These calculated values have been blurred a little, so none is exact

With approximate r2SCAN, we obtain for Cu_Zn–V_Zn pair in the -3 charge state in ZnS (F-43m) (zinc-blende) (remark: The guest and the vacancy have formal charges of one sign, so they may repel, and be kept together only by the definition) a migration barrier (in all three dimensions) of 1.64 eV. Calculations on the +1 state of O-site F with an adjacent O vacancy in GeO2 (P3121) (α-quartz) with approximate r2SCAN yield a rate-limiting migration barrier (in all three dimensions) of 2.94 eV. With approximate HSE06, we obtain for the +2 state of Ru interstitial in 3C-SiC a long-range migration barrier (in all three dimensions) of 3.57 eV. With approximate r2SCAN, we obtain for vacancy-mediated lanthanum diffusion in TiO2 (I41/amd) (anatase, on Ti's site, paired with a vacancy of Ti, charge -5) a rate-limiting migration barrier (along [1 0 0]) of 2.25 eV. Calculations on substitutional Sc on the Al sublattice diffusing with a Al vacancy carrying total charge -3 in Al2O3 (corundum) with approximate HSE06 yield a kinetic barrier to long-range diffusion (in all three dimensions) of 2.3 eV.